Surrogate-model predictions

estimated DFT-HSE06 predicts that a complex of a substitutional oxygen impurity at the silicon site and a substitutional scandium impurity at the silicon site in 4H-SiC in P63mc, #186 has a binding energy E_b for O_Si (q = +1) + Sc_Si (q = -1) ⇌ (O_Si-Sc_Si) (q = 0) (isolated defects minus complex) of 1.32 eV.

estimated DFT-HSE06 predicts that a complex of a chromium interstitial and a copper interstitial in sapphire (Al2O3) has a binding energy E_b for neutral pair from neutral constituents (isolated defects minus complex) of 1.74 eV.